ML-r2SCAN gives CaPd4Ag2 (P42/mnm) a minimum unscreened plasma energy over polarizations of 3.66 eV.
ML-r2SCAN predicts that Ca2 Mo3 O8 (Cm, No. 8) has a highest magnetic moment on any atom of 0.95 μB.
ML-r2SCAN shifted to the HSE06 gap predicts that O8 Ra1 Si2 Sr2 Zn1 (P-3m1, No. 164) has a RI at 589 nm (polarization ⊥ c) of 1.79.
ML-r2SCAN gives C2 Co10 Si3 Zr7 (P63, No. 173) a product of resistivity and mean free path of 42.3 ×10⁻¹⁶ Ω m².